Machine-learning estimates, not calculations

Q: What does ML-HSE06 hybrid DFT give for the (I_O + Si_In) complex in bixbyite indium(III) oxide?
A: The binding energy (positive if they attract) (Fermi level at the host's own trapped hole's level) is 0.01 eV.

Task: estimate the ML-HSE06 hybrid DFT result for the (Mo_Zr + Vac_O) complex in zirconium silicate (I4_1/amd).
Answer: binding energy (positive if they attract) (Fermi level at mid-gap) 0.78 eV

Q: What does surrogate HSE06 hybrid DFT give for the (Nb_Ga + O_N) complex in wurtzite gallium nitride (P6_3mc)?
A: The binding energy (positive if they attract) (between neutral defects) is 0.29 eV.

Task: estimate the surrogate HSE06 hybrid DFT result for the (Mg_Sc + S_O) complex in bixbyite scandia (remark: shallow levels aren't counted).
Answer: transition level above valence band (+1/-1) 2.32 eV

Task: estimate the ML-HSE06 hybrid DFT result for the (Ta_Hf + Li_i) complex in monoclinic hafnia.
Answer: binding energy (positive if they attract) (Ta_Hf(0) + Li_i(+1) → Ta_Hf–Li_i(+1)) 0.18 eV

Q: What does ML-HSE06 hybrid DFT give for Sr on Ga's site next to a vacancy of As in zinc-blende GaAs (F-43m)?
A: The binding energy (positive if they attract) (between neutral defects) is 2.39 eV.

Q: What does ML-predicted HSE06 hybrid DFT give for Ti on Ca's site next to interstitial F in CaF2 (Fm-3m)?
A: The binding energy (positive if they attract) (Ti_Ca(+2) + F_i(0) → Ti_Ca–F_i(+2)) is 0.25 eV.

Task: estimate the surrogate HSE06 hybrid DFT result for the (O_i + Zn_i) complex in sphalerite zinc selenide.
Answer: binding energy (positive if they attract) (Fermi level at the valence band's top) 0.23 eV

Q: What does ML-estimated HSE06 hybrid DFT give for the (Co_i + Fe_i) complex in diamond cubic silicon (Fd-3m) (remark: shallow levels aren't counted)?
A: The transition level below conduction band (+1/0) is 0.12 eV.

Q: What does ML-estimated HSE06 hybrid DFT give for the (B_Si + Be_i) complex in zinc-blende Si0.5Ge0.5 (ordered alloy)?
A: The binding energy (positive if they attract) (between neutral defects) is 0.91 eV.

Task: estimate the ML-HSE06 hybrid DFT result for the (Fe_Mo + Nb_Mo) complex in 2H-molybdenum disulphide.
Answer: binding energy (positive if they attract) (Fe_Mo(0) + Nb_Mo(-1) → Fe_Mo–Nb_Mo(-1)) -0.13 eV

Q: What does surrogate HSE06 hybrid DFT give for Si on N's site next to Ta on Al's site in wurtzite AlN (P63mc) (remark: shallow levels aren't counted)?
A: The transition level above valence band (+2/+1) is 1.25 eV.

Q: What does ML-predicted HSE06 hybrid DFT give for the (S_O + Vac_Si) complex in sinoite (disilicon dinitride oxide)?
A: The binding energy (positive if they attract) (S_O(0) + v_Si(0) → S_O–v_Si(0)) is 4.85 eV.

Task: estimate the ML-estimated HSE06 hybrid DFT result for the (Be_Zr + Ga_Zr) complex in monoclinic zirconium dioxide.
Answer: binding energy (positive if they attract) (Fermi level at the host's own trapped hole's level) 0.7 eV

Task: estimate the estimated HSE06 hybrid DFT result for the (Cl_C + Na_i) complex in cubic diamond (carbon).
Answer: binding energy (positive if they attract) (Cl_C(+2) + Na_i(+1) → Cl_C–Na_i(+3)) -1.29 eV

Q: What does ML-predicted HSE06 hybrid DFT give for the (Cl_P + Si_In) complex in zinc-blende indium phosphide (F-43m)?
A: The binding energy (positive if they attract) (Cl_P(+2) + Si_In(+1) → Cl_P–Si_In(+3)) is -0.76 eV.

Q: What does ML-estimated HSE06 hybrid DFT give for the (In_Sn + Si_Sn) complex in rutile tin dioxide (P4_2/mnm) (remark: shallow levels aren't counted)?
A: The transition level above valence band (+1/0) is 0.4 eV.

Q: What does ML-predicted HSE06 hybrid DFT give for W on La's site next to interstitial Mn in hexagonal La2O3 (P-3m1) (remark: shallow levels aren't counted)?
A: The transition level above valence band (+1/0) is 3.93 eV.

Q: What does ML-estimated HSE06 hybrid DFT give for the (Hf_Al + P_O) complex in alpha-aluminum oxide?
A: The binding energy (positive if they attract) (Fermi level at the conduction band's bottom) is 0.4 eV.

Q: What does ML-estimated HSE06 hybrid DFT give for the (O_Te + Sc_Zn) complex in zinc-blende ZnTe (remark: shallow levels aren't counted)?
A: The transition level below conduction band (+1/-1) is 0.35 eV.

Q: What does estimated HSE06 hybrid DFT give for the (Mg_Cu + Zr_Cu) complex in cuprite copper(I) oxide (remark: shallow levels aren't counted)?
A: The transition level below conduction band (+2/+1) is 1.02 eV.

Task: estimate the ML-predicted HSE06 hybrid DFT result for N on O's site next to a vacancy of Be in wurtzite BeO (P63mc) (remark: shallow levels aren't counted).
Answer: transition level above valence band (-2/-3) 4.8 eV

Task: estimate the ML-predicted HSE06 hybrid DFT result for In on Mg's site next to interstitial Ni in MgO (Fm-3m) (remark: shallow levels aren't counted).
Answer: transition level above valence band (+3/+2) 1.69 eV

Q: What does surrogate HSE06 hybrid DFT give for the (Al_Ge + In_Ge) complex in diamond-cubic germanium (Fd-3m) (remark: shallow levels aren't counted)?
A: The transition level above valence band (-1/-2) is 0.37 eV.